Estimates from a network trained on simulations for known or invented materials (not calculations):

AgMgPS4 (Pna2_1, #33), (1 0 0) surface, from the bulk band edges / ML-r2SCAN / ionization energy: 6.38 eV
CuGe2O5 (Cmce, #64), (0 0 1) surface, from the bulk band edges / ML-HSE06 / ionization energy: 8.96 eV
Hf2HgBi2Te4O16 (P21/c), (102) surface, from the bulk band edges / ML-HSE06 / ionization energy: 6.77 eV
Ba2AlF7 (P2_1/c, #14), (1 0 -2) surface, from the bulk band edges / ML-r2SCAN / ionization energy: 8.26 eV
SrAlF5 (C2/c), (100) surface, from the bulk band edges / ML-r2SCAN / ionization energy: 8.94 eV
RuO4 (C2/c), (11-2) surface, from the bulk band edges / ML-r2SCAN / ionization energy: 8.60 eV
Sr3Ti4O11 (Cmmm, #65), (0 2 1) surface, from the bulk band edges / ML-HSE06 / ionization energy: 6.89 eV
TlNi2S3 (P-3m1, #164), (10-10) surface, from the bulk band edges / ML-HSE06 / ionization energy: 5.62 eV
cupromolybdite (Cu3Mo2O9), (1 0 1) surface, from the bulk band edges / ML-r2SCAN / ionization energy: 7.09 eV
Ga2CrZrO6 (C2/c, #15), (2 0 -1) surface, from the bulk band edges / ML-r²SCAN+U / ionization energy: 4.99 eV
nickel tungsten oxide (P2/c, #13), (0 1 1) surface, from the bulk band edges / ML-r2SCAN / ionization energy: 6.45 eV
Na2Mg(BTe3)2 (R-3, #148), (0001) surface, from the bulk band edges / ML-r2SCAN / ionization energy: 5.15 eV
Sr2ZnSbP (P2_1/m, #11), (1 0 0) surface, from the bulk band edges / ML-r²SCAN+rVV10 / ionization energy: 3.17 eV
FeCr8Mo7F48 (R-3), (11-20) surface, from the bulk band edges / ML-HSE06 / ionization energy: 6.91 eV
RbBe2B3O7 (C2/c), (11-2) surface, from the bulk band edges / ML-HSE06 / ionization energy: 7.94 eV
BeCdTe2 (Amm2, #38), (0 1 0) surface, from the bulk band edges / ML-r²SCAN+rVV10 / ionization energy: 5.17 eV